Machine-learning estimates, not calculations

| crystal | theory | work of separation per unit area [J/m2] |
|---|---|---|
| cubic ScPt (111)/orthorhombic NiB (110) | ML-estimated r²SCAN+rVV10 | 3.65 |
| cubic Pd3Sn (110)/tetragonal RuO2 (100) | ML-estimated r²SCAN+rVV10 | 1.82 |
| tetragonal SnO (001)/orthorhombic SrH2 (100) | ML-estimated r²SCAN+rVV10 | 0.42 |
| P-3m1 Ni2In3(10-10) on Fd-3m YRh2(110) | ML-estimated r²SCAN+rVV10 | 3.19 |